Surrogate-model predictions

Within ML-estimated r2SCAN+rVV10, I4$_{1}$/amd YSi$_{2}$(001)/Pnma SrSnO$_{3}$(010) (remark: this method failed a lab check: work of separation) is found to have a work of separation of 2.13 J/m².
Within ML-estimated r2SCAN+rVV10, Fm$\bar{3}$m ThN(100)/P6$_{3}$mc MoN(10$\bar{1}$0) is found to have a work of separation of 3.05 J/m².